Machine-learning estimates, not calculations

compound & theory & work of separation [J/m²] \\
\hline
Ni(111) on a TiSb$_{2}$(101) substrate & surrogate r2SCAN+rVV10 & 3 \\
W$_{2}$C(101) on an Y$_{2}$C(0001) substrate & surrogate r2SCAN+rVV10 & 3.3 \\